Surrogate-model predictions for real and hypothetical materials:

Crystal	Space group	Method	Remark	Result
Li(110) on WB(112) (α-MoB structure)	-	ML-r2SCAN+rVV10	this method failed a lab check	ideal work of separation (W_sep) 2.40 J/m^2
Rh(111)/TiAl-terminated Ti3AlN(001) (antiperovskite structure)	-	ML-r2SCAN+rVV10	this method failed a lab check	ideal work of separation (W_sep) 5.10 J/m^2
MgNi gate on amorphous ZrO2	-	ML-r2SCAN	a learned potential made the glass	work of separation W_sep without relaxation 2.06 J/m^2
BaSn gate on amorphous HfO2	-	ML-r2SCAN	a learned potential made the glass; this method failed a lab check	EWF 3.29 eV
trigonal Mg3TeO6	P-3m1	ML-HSE06	-	predicted band gap 4.82 eV
amorphous Al0.53P0.37Si0.1Ox	-	ML-r2SCAN+rVV10	a learned potential made the glass	tensile modulus 80 GPa
Ga0.9375In0.0625As/GaP0.1875As0.8125 heterojunction, coherently strained to (001)-oriented GaP	-	ML-HSE06+SOC	this method failed a lab check	conduction-band edge of GaAs0.8125P0.1875 above that of In0.0625Ga0.9375As 0.14 eV
trigonal Sc3MgZr4CrTc15	P3m1	ML-r2SCAN	-	shear modulus 40.5 GPa
monoclinic NaSH·H2O	C2/m	ML-r2SCAN+rVV10	-	predicted band gap 4.21 eV
Cs4Li6P5H5O20	P21	ML-HSE06	-	predicted band gap 6.76 eV
KGa4GePbO10	P31c	ML-r2SCAN	-	high-frequency dielectric constant ε∞ (r2SCAN) 3.54
Ta3InTc6	P21/m	ML-r2SCAN	-	predicted band gap 0.00 eV
amorphous silicon-carbon-nitrogen (8 at.% Si, 82 at.% C and 10 at.% N, mass density 3.260 g cm⁻³)	-	ML-r2SCAN+rVV10	a learned potential made the glass	formation energy per atom (E_form) 0.47 eV atom⁻¹
monoclinic LiVP2Se6	C2	ML-HSE06	-	electronic dielectric constant 6.95
Ti2AlC(0001)/ScAlO3(100) junction	-	ML-r2SCAN+rVV10	this method failed a lab check	separation work 2.58 J/m^2
Sm3TaO4Cl6	P63/m	ML-r2SCAN+rVV10	-	formation enthalpy -3.11 eV atom⁻¹